Machine-learning estimates, not calculations

Compound; Functional; Remark; W_sep [J/m2]
Pnma PtSi (011) with a Pm-3m TmAu (100) overlayer; estimated r²SCAN+rVV10; -; 3.5
La (111)/β-gallia-structured Ga2O3 (100); estimated r²SCAN+rVV10; this method failed a lab check: a work of adhesion's change between two substrates; 1.5
Fm-3m PbSe (100) with a Pnma Nb2C (201) overlayer; estimated r²SCAN+rVV10; this method failed a lab check: work of separation; 2.3
Pm-3m ScPd3 (111) with a P6/mmm ScB2 (0001) overlayer; estimated r²SCAN+rVV10; -; 4.5
Ibam Ba2ZnBi2 (011) with a Fm-3m HoN (100) overlayer; estimated r²SCAN+rVV10; -; 0.7
P-3m1 CaMg2Sb2 (0001) with a Fm-3m ScB12 (111) overlayer; estimated r²SCAN+rVV10; this method failed a lab check: work of separation; 1.8
P63mc MgTe (10-10) with a R-3m MoB2 (01-12) overlayer; estimated r²SCAN+rVV10; this method failed a lab check: work of separation; 1.5
P63/mmc Zr3Al3C5 (0001) with an I41md NbP (101) overlayer; estimated r²SCAN+rVV10; -; 2.7
Pm-3m NdCd (100) with a P4/mmm MnPt (101) overlayer; estimated r²SCAN+rVV10; -; 3
P63mc BeO (11-20) with a P6/mmm La10Si8O3 (10-10) overlayer; estimated r²SCAN+rVV10; this method failed a lab check: work of separation; 0.8
I4/mcm CoSn2 (100) with a P6/mmm LaCu2 (0001) overlayer; estimated r²SCAN+rVV10; -; 2.1
R-3m B (10-11) with a Pnma TlAgTe (001) overlayer; estimated r²SCAN+rVV10; -; 1.7